ML-r²SCAN with HSE06 band edges predicts that interstitial Ta in Cu3TaS4 (space group P-43m) (remark: further charges may be stable) has a (0/-) defect level above the top of the valence band of 2.43 eV. ML-r²SCAN predicts that LuScO4 (space group I41/amd) has an effective mass of electrons of 1.39 m0. ML-r²SCAN predicts that B$_{3}$Nb$_{2}$O$_{3}$Sc$_{4}$ (space group P$\bar{3}$m1, no. 164) has an estimated electronic band gap of 0.00 eV. ML-r²SCAN predicts that InAlAs$_{2}$(001) covered by Fe has an interface energy of 3.28 J/m^2. an ML model of the study of a defect (r²SCAN+rVV10, against HSE06's band edges) predicts that Zn at the Mg position in magnesium telluride (space group P6$_{3}$/mmc, no. 194) (remark: further charges may be stable) has a mid-gap defect formation energy in the most favourable chemical-potential limit of 0.75 eV. ML-r²SCAN+rVV10 gives non-crystalline Te$_{38}$Sb$_{34}$Se$_{28}$ (remark: a learned potential made the glass) an E$_{form}$ of -0.08 eV per atom. ML-r²SCAN+rVV10 gives a RbAlF$_{4}$(001)/LaN(100) junction (remark: this method failed a lab check) an ideal work of separation (W$_{sep}$) of 0.22 J/m^2. ML-r²SCAN gives amorphous Al67Ba33 (remark: a learned potential made the glass; the modulus is about 15% above a fully relaxed glass's) an E of 37.5 GPa. ML-r²SCAN predicts that non-crystalline Co$_{37}$Si$_{35}$B$_{23}$P$_{5}$ (remark: a learned potential made the glass; the modulus is about 15% above a fully relaxed glass's) has an E of 177 GPa. ML-HSE06 predicts that Si at the vanadium position in Ca$_{2}$LaO$_{6}$V (space group Pc, no. 7) (remark: further charges may be stable) has a (0/-) defect level above the top of the valence band of 1.03 eV. ML-PBEsol gives Ba$_{7}$Ca$_{17}$La$_{7}$Ni$_{11}$ (space group Pmmm, no. 47) a bulk elastic modulus of 21.3 GPa. ML-r²SCAN+rVV10 predicts that amorphous C95B5 at 2.444 g/cm³ (remark: a learned potential made the glass) has an E$_{form}$ of 0.57 eV per atom. ML-r²SCAN gives AlCa$_{2}$Hf (space group Amm2, no. 38) a Drude plasma frequency of 2.51 eV. ML-HSE06 gives the (021) surface of Sr2Sc3CuTe6Se (space group P-1) (from the bulk band edges) an ionization potential (IP) of 5.09 eV. ML-r²SCAN+rVV10 gives C$_{3}$GaN$_{5}$ (space group Pm, no. 6) a bulk elastic modulus of 46.2 GPa. ML-r²SCAN predicts that V in Pt at 450 K has a ΔG$_{seg}$ at grain boundaries of -0.01 eV. ML-r²SCAN predicts that F$_{28}$HOV$_{7}$ (space group P1, no. 1) has a high-frequency dielectric constant of 2.71. ML-r²SCAN predicts that GaSiSr$_{2}$ (space group Amm2, no. 38) has a bulk elastic modulus of 39.6 GPa. ML-r²SCAN+rVV10 predicts that As$_{3}$BiGaNa (space group Pnma, no. 62) has a formation energy per atom of -0.27 eV per atom. ML-r²SCAN+rVV10 predicts that Hg$_{2}$Se$_{3}$TeZn$_{2}$ (space group C2, no. 5) has a modulus of rigidity (G) of 19.2 GPa. ML-r²SCAN+D4 gives the (20-1) surface of NbTe2 (space group C2/m) a surface energy per unit area of 0.19 J/m^2. an ML model of an optimally tuned hybrid with spin-orbit coupling gives O$_{6}$Pb$_{2}$SbY (space group Fm$\bar{3}$m, no. 225) an estimated electronic band gap of 3.95 eV. ML-r²SCAN+rVV10 gives an AuBr(001)/Ti$_{2}$Se(100) junction (remark: this method failed a lab check) an ideal work of separation (W$_{sep}$) of 1.79 J/m^2. ML-HSE06 gives O$_{16}$TcTi$_{7}$ (space group C2/c, no. 15) a high-frequency dielectric constant of 6.10.